Output of a DFT surrogate for materials that may not exist (not first-principles results)

compound & symmetry & functional & result \\
\hline
Mg4CuSiSbIr & #187 & ML-r2SCAN & plasma frequency 4.55 eV \\
Hf3MgAl3Zn5Ni8Ge2 & #156 & ML-r2SCAN & plasma frequency 3.40 eV \\
ZrPd4Sn & #65 & ML-r2SCAN & plasma frequency 4.47 eV \\
ordered Zr0.5Ti1.5Fe & #123 & ML-r2SCAN & plasma frequency 3.79 eV \\
CaZrPt2 & #123 & ML-r2SCAN & plasma frequency 5.30 eV \\
Pd5Pb3 & #8 & ML-r2SCAN & plasma frequency 3.54 eV \\
CaGaSb2 & #166 & ML-r2SCAN & plasma frequency 4.67 eV \\
Y8Hf2Pd5Pt5 & #123 & ML-r2SCAN & plasma frequency 4.45 eV \\
Yb6AlCu28P3Pd3 & #21 & ML-r2SCAN & plasma frequency 2.91 eV \\
TaZn2 & P6/mmm & ML-r2SCAN & plasma frequency 4.35 eV \\
Ca2MnIr2 & Immm & ML-r2SCAN & plasma frequency 3.34 eV \\
Sc2SbRu & #160 & ML-r2SCAN+rVV10 & plasma frequency 3.17 eV \\
ScMgHfAg & #99 & ML-r2SCAN & plasma frequency 3.73 eV \\
Y4Mn2Fe2IrOs3 & P-1 & ML-r2SCAN & plasma frequency 2.01 eV \\
Mg3Rh2Pt & #123 & ML-r2SCAN & plasma frequency 6.12 eV \\
VAlZn & P4/nmm & ML-r2SCAN & plasma frequency 3.61 eV \\
Ti18Ga4FeCo16Pt3 & #46 & ML-r2SCAN & plasma frequency 1.91 eV \\
La2TaBi & Pnma & ML-r2SCAN+rVV10 & plasma frequency 1.62 eV \\
CaPrZn4Ni3Ge5 & #191 & ML-r2SCAN & plasma frequency 3.90 eV \\
Ti9TlIn8Pd12Rh & #8 & ML-r2SCAN & plasma frequency 1.82 eV \\
VPt5Ge & #8 & ML-r2SCAN & plasma frequency 2.75 eV \\
GdDy3Ni4 & #6 & ML-r2SCAN, from the Fermi surface & average Drude plasma frequency 3.30 eV \\
Ta21V4Ga4Bi3 & #156 & ML-r2SCAN & plasma frequency 1.96 eV \\
In3AsTe2 & #71 & ML-r2SCAN & plasma frequency 5.76 eV \\
Ta4AlV2B3P2 & I4mm & ML-r2SCAN & r2SCAN plasma frequency 3.43 eV \\
SeVAl6 & P4/mmm & ML-r2SCAN & plasma frequency 3.55 eV \\
CrPt & #129 & ML-r2SCAN & plasma frequency 4.32 eV \\
Ba3Mg7Zn4 & #12 & ML-r2SCAN & plasma frequency 3.13 eV \\
ErIrPdGe2 & #119 & ML-r2SCAN & plasma frequency 4.22 eV \\
V3In2Ga & #123 & ML-r2SCAN & plasma frequency 2.71 eV \\
Sc6GaAl & P4/mmm & ML-r2SCAN & plasma frequency 2.78 eV \\
Hf6Mg2BeN3 & #187 & ML-r2SCAN & plasma frequency 3.19 eV \\